Neural-network predictions for real and hypothetical materials

Cu(111)/SnNb2O6(100) interface by ML-r2SCAN+rVV10 (remark: this method failed a lab check) => work of separation (WoS) 0.72 J/m2
Zn2Si2O8(OH)2·H2O in P21212, No. 18, (110) slab by ML-r2SCAN+U+rVV10 => surface energy σ 0.69 J/m2
Ir7Si3 in C2/m by ML-DFT-r2SCAN => formation energy from the elements -0.43 eV per atom
YZn3 in Cmcm by ML-DFT-r2SCAN => predicted VBM–CBM gap 0.00 eV
lithium manganese hafnium oxide Li4MnHfO6 in C2, No. 5 by ML-r2SCAN+U and HSE06 => high-frequency dielectric constant 4.14
magnesium cadmium zinc sulfide MgCdZn2S4 in I-4, No. 82 by ML-DD-r2SCANH with spin-orbit coupling => predicted VBM–CBM gap 3.88 eV
TiGeIrPd3Pt2 in P-4m2, No. 115, neutral titanium-site vacancy (VTi), titanium-rich environment by ML-DFT-r2SCAN => E_form 3.71 eV
copper hafnium selenide Cu4HfSe4 in I-42m, No. 121 by ML-r2SCAN+rVV10 => m_h* 1.46 m_e
HgPO3F in P-1, (111) surface, from the bulk band edges by ML-DFT-HSE06 => E_vac − E_VBM 8.59 eV
intermetallic La2Ag5Al3 in P-4m2, No. 115, interchange of one La atom and one Ag atom, charge: 0 by ML-DFT-r2SCAN => total energy change on exchanging the positions of two nearby atoms 1.53 eV
intermetallic GdAl in Pbcm, No. 57, (111) slab by ML-DFT-r2SCAN => WF 3.24 eV
Ti2Pd2Zn in Cmcm by ML-r2SCAN+rVV10 => formation energy from the elements -0.50 eV per atom